A fitted model's guesses for materials that may not exist:

formula  theory  remark  n-type Schottky barrier height [eV]
Ti3Ga/Ge (111) metal-semiconductor junction  ML-r²SCAN with HSE06 band edges  this method failed a lab check  0.49
Hf5Sn3/AlGaN2 (10-10) metal-semiconductor junction  ML-r²SCAN with HSE06 band edges  this method failed a lab check  1.40
ReB2 on GaAs(001)  ML-r²SCAN with HSE06 band edges  this method failed a lab check  0.63
NiSb2/GaP (110) metal-semiconductor junction  ML-r²SCAN with HSE06 band edges  this method failed a lab check  1.36